Output of a DFT surrogate for real and hypothetical materials (not calculations):

Zr$_2$SnGe$_2$Pb$_2$O$_{12}$ (space group P$\bar{1}$) was studied in ML-r²SCAN, where its electronic permittivity equals 4.5.
Within ML-HSE, BaHfSc$_2$Ti$_3$N$_8$ (space group P$\bar{1}$) is found to have an electronic permittivity of 8.0.
Mg$_2$(SO$_4$)S (space group Pna2$_1$) was studied in ML-r²SCAN, where its electronic permittivity by r2SCAN equals 2.8.
Within ML-HSE, NaZn(TeO4)F (space group C2/c) is found to have an electronic permittivity of 2.9.